The ML-estimated volume modulus of SmCuPb equals 76 GPa.

The ML-estimated volume modulus of ZnCd3Hg12Te16 equals 47 GPa.

The ML-estimated volume modulus of In9.8Rh0.2Pb6S21 equals 130 GPa.

The ML-estimated volume modulus of CeScRhW₂ equals 130 GPa.